crystal	space group	theory	remark	result
LaIrPtSi2	P4/nmm	ML-r²SCAN	-	modulus of rigidity (G) 81 GPa
CaYInPt	P4mm	ML-r²SCAN	-	bulk modulus B 63 GPa
YScO3/PbTiO3 on KTaO3(001)	-	an ML model of a dielectric-dependent hybrid with spin–orbit coupling	this method failed a lab check	VBM of YScO3 relative to PbTiO3 -1.14 eV
ScSbTe3	P21/m	ML-HSE06 with spin-orbit coupling where it matters, averaged at 300 K, over all directions	-	direction-averaged hole mass from HSE06 0.42 m₀